# Values estimated by a neural network

ML-DFT (r2SCAN) gives GeMg$_{2}$Rh$_{4}$Ti (space group P4/mmm) a Drude plasma energy ħΩ_p of 3.37 eV.